Estimates, from a fitted model

compound | ML-estimated lattice thermal conductivity κ_L [W m⁻¹ K⁻¹]
AlN0.97O0.03: 130
Sn₂H₂S₅: 1.7
CuSiO₂: 6.2
SrAg2GeSe4: 0.40
RhSi₂: 14
Fe0.8415Ru0.0085CoSb: 4.8
CsTaMn₂GeSe₉: 0.8
IrPdSb6: 2.3